Estimated by a model fitted to DFT

ferroelectric orthorhombic HfO2, La(Hf)-W(Hf) complex
functional: ML-predicted HSE06 hybrid DFT
association energy (Fermi level at the host's own trapped hole's level, isolated defects minus complex): -0.06 eV